Surrogate-model predictions

* C (space group Fd-3m), B on C's site next to Zn on C's site: ML-estimated DFT-HSE06 (remark: shallow levels aren't counted) donor level (+/0) above E_v 0.58 eV